Estimated by a model fitted to DFT

A pair made of fluorine on the oxygen site and nickel on the hafnium site in m-HfO2 was studied in ML-predicted HSE06, where its binding energy Eb (energy cost of separating the pair) for F_O^{+} + Ni_Hf^{2-} -> (F_O–Ni_Hf)^{-} equals 1 eV. Within surrogate HSE06, a pair made of an interstitial nitrogen atom and an interstitial oxygen atom in zinc-blende ZnS (F-43m) is found to have a binding energy Eb (energy cost of separating the pair) for N_i^{-} + O_i^{2-} -> (N_i–O_i)^{3-} of -0.59 eV. Within ML-estimated HSE06, a pair made of beryllium on the aluminum site and interstitial nitrogen in AlN is found to have a binding energy Eb (energy cost of separating the pair) for Be_Al^{0} + N_i^{2+} -> (Be_Al–N_i)^{2+} of 2.51 eV. Within ML-predicted HSE06, In on Ga's site next to La on Ga's site in β-Ga2O3 (C2/m) (remark: shallow levels aren't counted) is found to have an ε(+/0) − Ev of 0.57 eV.